Machine-learning estimates, not calculations

ML-predicted HSE06 gives the C_S-Ga_W pair in bulk 2H-WS2 a complex binding energy, C_S(-1) + Ga_W(-2) → C_S–Ga_W(-3) of -0.5 eV. ML-predicted HSE06 gives carbon at an oxygen site next to tantalum at an aluminum site in corundum (Al2O3) a fixed-charge binding energy (q = +6) of -2.41 eV. ML-estimated HSE06 predicts that the first-neighbour pair formed by an interstitial K atom and Lu occupying one C site in 4H-SiC has a pair binding energy for a Fermi level at mid-gap of 0.61 eV. ML-estimated HSE06 predicts that a nearest-neighbor pair of W at a Ga site and Ta on the Ga site in zinc-blende GaP has a binding energy for Ta_Ga(+1) + W_Ga(+1) → Ta_Ga–W_Ga(+2) of -0.05 eV. ML-predicted HSE06 predicts that Cu on Ga's site next to Na on Ga's site in zinc-blende GaAs has an energy gain upon Cu_Ga(-1) + Na_Ga(-2) → Cu_Ga–Na_Ga(-3) of -0.3 eV. estimated HSE06 gives Zn on Mg's site next to Zr on Mg's site in rock-salt MgO an energy released by the reaction Zn_Mg(0) + Zr_Mg(0) → Zn_Mg–Zr_Mg(0) of 0.37 eV. ML-predicted HSE06 gives a complex of the O_i defect and Na occupying one Y site at nearest-neighbour separation in cubic Y2O3 an energy released by the reaction Na_Y(-2) + O_i(-2) → Na_Y–O_i(-4) of -1.1 eV. surrogate HSE06 gives the I_S substitutional defect paired with the La_Zn substitutional defect at nearest-neighbour distance in zinc-blende ZnS (F-43m) an association energy for I_S(-1) + La_Zn(+1) → I_S–La_Zn(0) of 0.67 eV.